Surrogate-model predictions

Calculations on P$_{Si}$–Sn$_{Si}$ in β-trisilicon tetranitride with ML-predicted HSE06 hybrid DFT yield a binding energy (positive if they attract) (P_Si(+1) + Sn_Si(0) → P_Si–Sn_Si(+1)) of 0.14 eV. With surrogate HSE06 hybrid DFT, we obtain for Lu$_{C}$–Cu$_{i}$ in 4H-carborundum a binding energy (positive if they attract) (between neutral defects) of 1.99 eV. With ML-predicted HSE06 hybrid DFT, we obtain for Sc on Si's site next to interstitial F in α-quartz SiO2 (space group P3221) a binding energy (positive if they attract) (Sc_Si(-1) + F_i(0) → Sc_Si–F_i(-1)) of 0.96 eV. With ML-estimated HSE06 hybrid DFT, we obtain for Mn$_{Hf}$–Si$_{Hf}$ in zircon-type hafnium(IV) silicate a binding energy (positive if they attract) (Fermi level at the valence band's top) of -1 eV. With ML-predicted HSE06 hybrid DFT, we obtain for a vacancy of Al next to a vacancy of Al in wurtzite AlN (space group P63mc) a binding energy (positive if they attract) (Fermi level at mid-gap) of -0.26 eV. With ML-estimated HSE06 hybrid DFT, we obtain for Be$_{i}$–Cu$_{i}$ in α-calcium difluoride a binding energy (positive if they attract) (Be_i(0) + Cu_i(+1) → Be_i–Cu_i(+1)) of 0.85 eV. Calculations on C$_{Ga}$–F$_{i}$ in wurtzite gallium mononitride (space group P6$_{3}$mc, hexagonal) with surrogate HSE06 hybrid DFT yield a binding energy (positive if they attract) (between neutral defects) of 4.01 eV. Calculations on Se on O's site next to interstitial O in HfO2 (space group Pca21) with ML-predicted HSE06 hybrid DFT yield a binding energy (positive if they attract) (Se_O(+4) + O_i(+1) → Se_O–O_i(+5)) of 1.87 eV. With ML-predicted HSE06 hybrid DFT, we obtain for Li$_{La}$–Mg$_{La}$ in rhombohedral perovskite lanthanum aluminium oxide a binding energy (positive if they attract) (Li_La(0) + Mg_La(-1) → Li_La–Mg_La(-1)) of 0.6 eV. With surrogate HSE06 hybrid DFT, we obtain for Be$_{In}$–Lu$_{Ga}$ in InGaZnO$_{4}$ (indium gallium zinc oxide) (space group P2/m, monoclinic) (an ordered alloy) a binding energy (positive if they attract) (between neutral defects) of 0.46 eV. Calculations on Si on O's site next to a vacancy of O in bixbyite In2O3 (space group Ia-3) with ML-HSE06 hybrid DFT yield a binding energy (positive if they attract) (Si_O(+2) + v_O(+2) → Si_O–v_O(+4)) of -0.35 eV. With surrogate HSE06 hybrid DFT, we obtain for Hf incorporated on the Zr sublattice next to interstitial vanadium in monoclinic zirconium(IV) oxide (space group P2$_{1}$/c, monoclinic) a binding energy (positive if they attract) (Hf_Zr(0) + vanadium_i(+1) → Hf_Zr–vanadium_i(+1)) of 0.04 eV. Calculations on F$_{O}$–Cl$_{i}$ in cubic yttrium sesquioxide (space group Ia$\bar{3}$, cubic) with ML-predicted HSE06 hybrid DFT yield a binding energy (positive if they attract) (between neutral defects) of 3.28 eV. Calculations on As$_{Si}$–Hf$_{Si}$ in zinc-blende SiGe (an ordered alloy) with ML-HSE06 hybrid DFT yield a binding energy (positive if they attract) (between neutral defects) of 0.04 eV. With surrogate HSE06 hybrid DFT, we obtain for B$_{In}$–P$_{In}$ in zinc-blende indium monophosphide (space group F$\bar{4}$3m, cubic) a binding energy (positive if they attract) (between neutral defects) of 0.22 eV. With ML-predicted HSE06 hybrid DFT, we obtain for La$_{Sn}$–H$_{i}$ in rutile tin(IV) oxide (space group P4$_{2}$/mnm, tetragonal) a binding energy (positive if they attract) (between neutral defects) of 2.91 eV. With surrogate HSE06 hybrid DFT, we obtain for La$_{Zr}$–Mn$_{i}$ in HfZrO$_{4}$ (hafnium zirconate) (space group Pc, monoclinic) (an ordered alloy) a binding energy (positive if they attract) (between neutral defects) of 3.32 eV. Calculations on S$_{O}$–Co$_{i}$ in monoclinic gallium sesquioxide with ML-predicted HSE06 hybrid DFT yield a binding energy (positive if they attract) (S_O(0) + Co_i(+1) → S_O–Co_i(+1)) of -0.05 eV. With surrogate HSE06 hybrid DFT, we obtain for C$_{Si}$–Co$_{i}$ in elemental silicon-I a binding energy (positive if they attract) (Fermi level at the conduction band's bottom) of 0.08 eV. With ML-HSE06 hybrid DFT, we obtain for Li on Al's site next to N on O's site in alpha-Al2O3 (space group R-3c) a binding energy (positive if they attract) (Li_Al(-2) + N_O(-1) → Li_Al–N_O(-3)) of -1.43 eV. Calculations on Li$_{B}$–C$_{i}$ in h-boron nitride (space group P6$_{3}$/mmc, hexagonal) with ML-estimated HSE06 hybrid DFT yield a binding energy (positive if they attract) (Li_B(-1) + C_i(+1) → Li_B–C_i(0)) of 4.07 eV. With ML-predicted HSE06 hybrid DFT, we obtain for Cl$_{i}$–O$_{i}$ in MgO (magnesium monoxide) (space group Fm$\bar{3}$m, cubic) a binding energy (positive if they attract) (Fermi level at the valence band's top) of 0.02 eV. With surrogate HSE06 hybrid DFT, we obtain for Nb$_{Ga}$–Si$_{Ga}$ in cubic gallium monoarsenide a binding energy (positive if they attract) (Nb_Ga(+2) + Si_Ga(+1) → Nb_Ga–Si_Ga(+3)) of -0.57 eV. Calculations on N$_{Ge}$–Te$_{Ge}$ in germanium-I with ML-predicted HSE06 hybrid DFT yield a binding energy (positive if they attract) (between neutral defects) of 2.14 eV.